Estimates, from a fitted model

# ML-estimated volume per atom [Å³]; ML-estimated Debye θ [K]; ML-estimated melting temperature [K]
Cs3Na0.9K0.1Mo2O8 | 20.4, 220, 1100
Fe6Co5O15 | 10.12, 530, 1700
CaAl9Cu | 18.15, 420, 1000
NaTbP2H2PdO7 | 12.50, 360, 1100
V8Zn7Ni3O30 | 11.42, 470, 1300
Sr2BHN2 | 16.26, 320, 1400
H7ISn5SSeN2 | 19.02, 180, 580
Mg13Pt10H12O34F10 | 10.45, 410, 1300